1. Re (0001)/Sr₄As₂O (001) interface: ML-r2SCAN+rVV10 with HSE06 band edges (remark: this method failed a lab check) Schottky barrier height for electrons 0.0 eV